Estimates for ideal, clean interfaces

Q: What does surrogate r2SCAN+rVV10 give for Ca(001) on Zr-ended CaZrO3(010) (orthorhombic perovskite structure) (remark: this method failed a lab check: a work of adhesion's change between two substrates)?
A: The interface separation energy is 1.22 J/m2.

Q: What does surrogate r2SCAN+rVV10 give for P63/mmc Hf(0001) on I-42d CuBS2(101) (remark: this method failed a lab check: work of separation)?
A: The work of separation per unit area is 3.06 J/m2.

Task: estimate the surrogate r2SCAN+rVV10 result for SrZn2As2(10-11)/Ba2ZnAs2(110).
Answer: work of separation per unit area 0.64 J/m2

Task: estimate the surrogate r2SCAN+rVV10 result for Bi(01-15)/W2C(010).
Answer: work of separation per unit area 2.49 J/m2